{"compound": "W2RuCr4V4C9", "space_group": "P4/nmm", "system": "(100)-oriented surface", "method": "ML-r2SCAN meta-GGA", "surface formation energy [J m⁻²]": 2.17}
{"compound": "monolayer BiOI on 1T-TaSe2", "method": "ML-r2SCAN+rVV10 with HSE06 band edges", "remark": "this method failed a lab check", "n-type barrier height [eV]": 0.20}
{"compound": "Zn6TiZr3Hf2N12", "space_group": "P-1", "method": "ML-HSE06, on the structure from r2SCAN", "high-frequency dielectric constant (HSE06)": 7.50}
{"compound": "Ca3SeS2", "space_group": "P-3m1", "method": "ML-r2SCAN meta-GGA", "remark": "without LO-TO splitting", "highest-frequency Γ mode without LO–TO splitting [cm⁻¹]": 299}
{"compound": "Tl2Mn4Dy9K3S20", "space_group": "P4/mmm", "method": "ML-optB86b-vdW", "formation energy from the elements [eV atom⁻¹]": -1.65}
{"compound": "HoCa2Li", "space_group": "Fm-3m", "method": "ML-r2SCAN meta-GGA", "formation energy from the elements [eV atom⁻¹]": 0.09}
{"compound": "Bi2BeO4", "space_group": "P21/c", "method": "ML-r2SCAN meta-GGA", "bulk modulus B0 [GPa]": 55}
{"compound": "BaAg2SnSe3S", "space_group": "P1", "method": "ML-r2SCAN and r2SCAN+rVV10", "total (electronic + ionic) dielectric constant": 12.6}
{"compound": "Ru3Tl/amorphous HfSiO4", "method": "ML-r2SCAN meta-GGA", "remark": "a learned potential made the glass", "work of adhesion Wad for rigid separation [J m⁻²]": 0.35}
{"compound": "Sc4CMg2", "space_group": "P4mm", "method": "ML-r2SCAN meta-GGA", "predicted VBM–CBM gap [eV]": 0.00}
{"compound": "amorphous Zr0.68Nb0.2Si0.12O2.1", "method": "ML-r2SCAN+rVV10", "remark": "a learned potential made the glass", "elastic modulus [GPa]": 117}
{"compound": "HfRh9V2", "space_group": "P4/mmm", "method": "ML-r2SCAN meta-GGA", "formation energy from the elements [eV atom⁻¹]": -0.53}
{"compound": "IrZnCu2O6", "space_group": "P1", "method": "ML-r2SCAN+U and HSE06", "ε∞": 9.4}
{"compound": "beryllium chloride", "space_group": "Ibam", "system": "Mg replacing Be (MgBe)", "method": "ML-r2SCAN+rVV10 with HSE06 band edges", "remark": "further charges may be stable", "transition level ε(-/0) measured from the VBM [eV]": 7.33}
{"compound": "1L BiOCl supported on Sb(0001)", "method": "ML-r2SCAN+rVV10", "work of adhesion W_adh for rigid separation [J m⁻²]": 0.24}
{"compound": "CaZr4AlIrPb3", "space_group": "P4mm", "method": "ML-r2SCAN meta-GGA", "formation energy from the elements [eV atom⁻¹]": -0.52}
{"compound": "amorphous Y0.9Sc0.1O1.29N0.14 on SiGe", "method": "ML-r2SCAN with hybrid band edges", "remark": "a learned potential made the glass; this method failed a lab check", "conduction band offset (Y0.9Sc0.1O1.29N0.14 relative to SiGe) [eV]": 1.76}
{"compound": "La2Ca6Ir", "space_group": "Fm-3m", "method": "ML-r2SCAN meta-GGA", "intraband plasma frequency [eV]": 2.28}
{"compound": "Al8B35Co39Cr18 glass", "method": "ML-r2SCAN meta-GGA", "remark": "a learned potential made the glass", "dens. [g/cm^3]": 6.82}
{"compound": "SnCl2", "space_group": "Pnma", "method": "ML-r2SCAN+rVV10", "CBM effective mass [m₀]": 0.73}
{"compound": "hexagonal BeO(11-20)/cubic TaN(100)", "method": "ML-r2SCAN+rVV10", "remark": "this method failed a lab check", "interfacial work of separation [J m⁻²]": 1.29}
{"compound": "FeBe4MnNO8", "space_group": "P1", "method": "ML-r2SCAN+U", "hole mass [m₀]": 10.3}
{"compound": "amorphous La48Al33Ta19 oxide", "method": "ML-r2SCAN with HSE06's shift", "remark": "a learned potential made the glass; this method failed a lab check", "predicted Tauc-plot optical bandgap [eV]": 5.33}
{"compound": "silver thioarsenate", "space_group": "Pmn2_1", "system": "Ag vacancy hopping, ion charge: 1, path: the easiest", "method": "ML-r2SCAN on a learned potential's paths", "activation energy for migration [eV]": 0.33}